# Estimates from a network trained on simulations

Calculations on Sr3Ga4NiN7 (P3) with ML-r²SCAN yield a reflectivity at 550 nm of 19.4 %.